Calculated results with some random noise added

## C [Fd-3m], Sn_C-V_C pair
approximate HSE06 results
binding energy (Fermi level at the conduction band's bottom): 11.01 eV

## cubic Sc2O3 [Ia-3], F_O-V_O complex
approximate HSE06 results
binding energy of the +1 complex: -0.04 eV

## zircon-type HfSiO4, complex of N at an O site and P in place of one Si atom
approximate HSE06 results
binding energy, neutral complex from neutral partners: 4.61 eV

## α-Al2O3 [R-3c], Ca substituting for Al paired with a Cu atom at an interstitial site
approximate HSE06 results
complex binding energy for total charge +1: 1.28 eV

## 2H-MoS2 [P63/mmc], 1NN complex of N substituting for S with a vacancy on the Mo sublattice
approximate HSE06 results
remark: N_S–v_Mo can rearrange into a lower defect
binding energy (positive if they attract) (N_S(0) + v_Mo(0) → N_S–v_Mo(0)): 0.54 eV

## monoclinic HfO2, S-on-O substitution immediately neighbouring the Li interstitial
approximate HSE06 results
remark: a level of S_O–Li_i may be missing
complex binding energy with E_F at mid-gap: 0.18 eV

## β-Ga2O3, nearest-neighbor pair of Si on the Ga site and F in place of one O atom
approximate HSE06 results
binding energy (positive if they attract) (F_O(+1) + Si_Ga(+1) → F_O–Si_Ga(+2)): -0.37 eV

## zinc-blende ZnTe, complex of the H interstitial and a single Cl atom replacing Te at nearest-neighbour separation
approximate HSE06 results
energy gain upon Cl_Te(+1) + H_i(-1) → Cl_Te–H_i(0): 1.33 eV

## wurtzite AlN, nearest-neighbour configuration of interstitial N and B on the Al sublattice
approximate HSE06 results
fixed-charge binding energy (q = +1): 0.96 eV

## rutile (TiO2), vacancy of O next to interstitial H
approximate HSE06 results
remark: sensitive to the host's soft mode; the atom fills the vacancy
binding energy (positive if they attract) (Fermi level at the host's own trapped electron's level): 0.58 eV

## Hf0.5Zr0.5O2 in hafnia's polar orthorhombic form, with Hf and Zr in alternate (001) planes, complex of W on the Hf sublattice and one Sr atom in place of a host Hf atom at nearest-neighbour separation
approximate HSE06 results
remark: some electrons of Sr_Hf–W_Hf(-5) may be the host's own; Sr_Hf–W_Hf(-5) may not be converged; some electrons of W_Hf(-3) may be the host's own
binding energy (positive if they attract) (Sr_Hf(-2) + W_Hf(-3) → Sr_Hf–W_Hf(-5)): -0.4 eV

## α-quartz SiO2, Ge occupying one Si site next to Ga on the Si sublattice
approximate HSE06 results
binding energy when E_F lies at the conduction band's bottom: -0.51 eV

## α-GaN, substitutional arsenic on the nitrogen sublattice next to a lithium interstitial
approximate HSE06 results
binding energy (positive if they attract) (As_N(0) + Li_i(+1) → As_N–Li_i(+1)): 0.29 eV

## silicon, Sb in place of one Si atom next to interstitial O
approximate HSE06 results
pair binding energy at total charge +1: -0.48 eV

## m-ZrO2, extra, interstitial H atom beside C in place of one O atom
approximate HSE06 results
binding energy (positive if they attract) (Fermi level at the conduction band's bottom): -0.32 eV

## zinc-blende GaAs, Se substituting for As with a single As vacancy as its nearest neighbour
approximate HSE06 results
remark: Se_As–v_As can rearrange into a lower defect; v_As can rearrange into a lower defect
binding energy (positive if they attract) (Fermi level at the valence band's top): 0.17 eV

## wurtzite ZnO, Cu_Zn-V_Zn complex
approximate HSE06 results
binding energy of the 0 complex: 0.14 eV

## 4H-SiC, complex of F on the C site and the C vacancy
approximate HSE06 results
binding energy (positive if they attract) (F_C(+1) + v_C(+2) → F_C–v_C(+3)): 0.33 eV

## bixbyite In2O3 [Ia-3], substitutional Ti on the In sublattice beside C substituting for O
approximate HSE06 results
remark: C_O–Ti_In(+7) has rearranged away from the named sites; the host may rearrange around C_O–Ti_In(+7); C_O–Ti_In(+7) may not be converged; C_O(+6) may not be converged
Fermi-level-dependent binding energy at the host's own trapped hole's level: -1.11 eV

## germanium, nearest-neighbour configuration of a single H interstitial and the S-on-Ge substitution
approximate HSE06 results
binding energy, neutral complex from neutral partners: 2.46 eV

## hexagonal BN, Be_B-C_N pair
approximate HSE06 results
binding energy of the pair in charge state -2: -2.13 eV

## rhombohedral perovskite LaAlO3, Mg-on-Al substitution as a nearest neighbour of Sr occupying one La site
approximate HSE06 results
neutral binding energy: 0.5 eV

## zinc-blende SiGe, F_i-F_i complex, an ordered alloy
approximate HSE06 results
remark: F_i–F_i(0) can rearrange into a lower defect; F_i(+1) can rearrange into a lower defect; F_i can rearrange into a lower defect
binding energy (positive if they attract) (F_i(-1) + F_i(+1) → F_i–F_i(0)): 1.72 eV

## tetragonal SrTiO3, H at an interstitial site and Al substituting for Ti side by side
approximate HSE06 results
remark: sensitive to the host's soft mode; the perfect host can distort, which the reference lacks
charge-conserving binding energy for Al_Ti(-1) + H_i(+1) → Al_Ti–H_i(0): -0.31 eV